# Properties predicted by machine learning for known or invented materials (not first-principles results)

Task: estimate the ML-r²SCAN result for a terbium/boron arsenide (110) Schottky junction.
Answer: interface energy -2.59 J m-2

Q: What does ML-r²SCAN give for a hafnium/InAlP2(001) Schottky junction?
A: The interface energy is -0.99 J m-2.

Task: estimate the ML-r²SCAN result for a vanadium diboride/germanium(110) Schottky junction.
Answer: interface energy 1.64 J m-2

Task: estimate the ML-r²SCAN result for a niobium disilicide/O-terminated diamond(110) Schottky junction.
Answer: interface energy -1.55 J m-2

Task: estimate the ML-r²SCAN result for Ta2B on N-terminated diamond(001).
Answer: interface energy 2.68 J m-2

Task: estimate the ML-r²SCAN result for a Pt3Pb/cadmium sulfide (0001) Schottky junction.
Answer: interface energy 0.36 J m-2

Q: What does ML-r²SCAN give for a lanthanum monogermanide/germanium(111) Schottky junction?
A: The interface energy is 0.39 J m-2.

Q: What does ML-r²SCAN give for a VRh3/AlGaN2(000-1) Schottky junction?
A: The interface energy is 1.80 J m-2.

Task: estimate the ML-r²SCAN result for a titanium nitride/silicon(110) Schottky junction, with segregated Ca.
Answer: interface energy 1.36 J m-2

Q: What does ML-r²SCAN give for a triiron silicide/H-terminated diamond(110) Schottky junction?
A: The interface energy is 1.98 J m-2.

Task: estimate the ML-r²SCAN result for a scandium arsenide/beryllium telluride (001) Schottky junction.
Answer: interface energy 0.52 J m-2

Q: What does ML-r²SCAN give for AuGa2 on ZnO(0001)?
A: The interface energy is 0.69 J m-2.